All values below are estimates from a machine-learned model of what the named method would give, not calculations or measurements. Some random noise has been added.

At the ML-estimated r2SCAN meta-GGA level, the segregation energy (best interface site versus semiconductor bulk, negative values favour pile-up) for one Zn atom in an interstitial position placed at the Rh2Si-on-Si(110) interface (remark: an idealized interface) is about -2.4 eV.
We consider Te on a host lattice site at the interface of Si(100) with an overlayer of Pt2Sn3 (remark: an idealized interface), for which the ML-estimated r2SCAN meta-GGA segregation energy (energy change on moving the dopant from inside the semiconductor to its most stable interface site) is about -2.0 eV.
ML-estimated r2SCAN meta-GGA puts the segregation energy (final minus initial energy as the dopant leaves the semiconductor interior for the best interface site) for a single Pt interstitial at the interface of PdCu3 (relaxed from COD 5910109) on Si(111) (remark: an idealized interface) at -2.27 eV.
The ML-estimated r2SCAN meta-GGA functional places the bulk-to-interface transfer energy (dopant energy at the best interface site minus that in the semiconductor) for a substitutional As atom at the junction of ZrC (rock salt) and Ge(110) (remark: an idealized interface) at -1.8 eV.
The ML-estimated r2SCAN meta-GGA segregation energy (energy change on moving the dopant from inside the semiconductor to its most stable interface site) for the Ti interstitial at the interface that Ge(111) forms with ZrSi (FeB type) (remark: an idealized interface) is about -3.38 eV.
The predicted energy of segregation (dopant at the optimal interface site minus dopant in the semiconductor) for a single Se atom replacing Si in the interfacial region of Mo/SiGe(100) (remark: an idealized interface), using ML-estimated r2SCAN meta-GGA, is -2.3 eV.
Note that the ML-estimated r2SCAN meta-GGA minimum segregation energy (interface minus semiconductor interior, at the most favourable site) for substitutional Be at the Si(111) face beneath a layer of CrGe (remark: an idealized interface) is -1.9 eV.
The ML-estimated r2SCAN meta-GGA value of the segregation energy (best interface site versus semiconductor bulk, negative values favour pile-up) for a-Ho2Si2O7 on Si(100) with B at an interstitial site at the interface (remark: an idealized interface; a learned potential made the glass) is about -5.05 eV.
The ML-estimated r2SCAN meta-GGA data give the segregation energy (energy change on moving the dopant from inside the semiconductor to its most stable interface site) for Li (bcc) on Si(100) with interstitial Zn at the interface (remark: an idealized interface) as -1.8 eV.
In ML-estimated r2SCAN meta-GGA, the dopant segregation energy (positive if the dopant prefers the semiconductor interior to every interface site) associated with Ge at a site normally held by Si sitting between the HfGe film and the Si(111) surface (remark: an idealized interface) is 0.01 eV.
If ML-estimated r2SCAN meta-GGA is used for an extra H atom between lattice sites at the boundary between Si(110) and a film of Y2Au (relaxed from COD 2018284) (remark: an idealized interface), the resulting segregation energy (dopant energy at the best interface site minus that inside the semiconductor) is -2.1 eV.
